crystal	theory	remark	effective work function [eV]
Pt₃Re in contact with HfO₂	ML-DFT-r2SCAN	a learned potential made the glass; this method failed a lab check	4.85
RuLa in contact with SiO₂	ML-DFT-r2SCAN	a learned potential made the glass; this method failed a lab check	3.02
PbTi in contact with HfSiO₄	ML-DFT-r2SCAN	a learned potential made the glass; this method failed a lab check	4.24
crystalline OsIr in contact with HfSiO₄	ML-DFT-r2SCAN	a learned potential made the glass; this method failed a lab check	5.25
largely disordered CuW in contact with Al₂O₃, with 7 O/nm² at the interface	ML-DFT-r2SCAN	a learned potential made the glass; this method failed a lab check	5.10
largely disordered AuBa in contact with Al₂O₃, with 7 O/nm² at the interface	ML-DFT-r2SCAN	a learned potential made the glass; this method failed a lab check	3.69
Re₃Pd in contact with SiO₂	ML-DFT-r2SCAN	a learned potential made the glass; this method failed a lab check	4.37
SnZr in contact with ZrO₂	ML-DFT-r2SCAN	a learned potential made the glass; this method failed a lab check	3.78
crystalline VWC₂ in contact with ZrO₂, with 7 O/nm² at the interface	ML-DFT-r2SCAN	a learned potential made the glass; this method failed a lab check	4.35
crystalline V₃Cd in contact with ZrO₂	ML-DFT-r2SCAN	a learned potential made the glass; this method failed a lab check	3.70
CaPb on amorphous HfSiO4	ML-DFT-r2SCAN	a learned potential made the glass; this method failed a lab check	3.67
Ba₃Ag in contact with Al₂O₃, with 2 O/nm² at the interface	ML-DFT-r2SCAN	a learned potential made the glass; this method failed a lab check	3.14